## SnH3N5OZn in Pbcm, no. 57, (100) face, from the bulk band edges
ML-HSE06 results
VBM depth below vacuum: 6.28 eV

## Rb2HfH6 in P-3m1, (0001) surface, from the bulk band edges
ML-r²SCAN results
VBM depth below vacuum: 4.20 eV

## Mn2O3(OH) in Pmc2_1, no. 26, (110) face, from the bulk band edges
ML-HSE06 results
VBM depth below vacuum: 6.97 eV

## CrN in Immm, no. 71, (211) face, from the bulk band edges
ML-r²SCAN results
VBM depth below vacuum: 4.75 eV

## Na2BaMg(PO4)2 in P-3, (0001) surface, from the bulk band edges
ML-r²SCAN results
VBM depth below vacuum: 5.70 eV

## LuSiAsO6 in P-31c, (10-10) surface, from the bulk band edges
ML-r²SCAN results
VBM depth below vacuum: 8.13 eV

## spinel Sc2MnSe4, (111) face, from the bulk band edges
ML-r2SCAN+rVV10 results
VBM depth below vacuum: 5.18 eV

## CrB2O4Cl in P-1, no. 2, (-111) face, from the bulk band edges
ML-r2SCAN+U results
VBM depth below vacuum: 7.55 eV

## Ba3RaF8 in I4/mmm, (112) surface, from the bulk band edges
ML-HSE06 results
VBM depth below vacuum: 8.64 eV

## VCrO4 in Cmcm, no. 63, (131) face, from the bulk band edges
ML-r2SCAN+U results
VBM depth below vacuum: 7.29 eV

## CsTa3O6 in R-3, no. 148, (10-17) face, from the bulk band edges
ML-HSE06 results
VBM depth below vacuum: 3.40 eV

## ZnAgDyTe3 in P2_1/m, no. 11, (001) face, from the bulk band edges
ML-r2SCAN+rVV10 results
remark: 4f levels left out
VBM depth below vacuum: 5.21 eV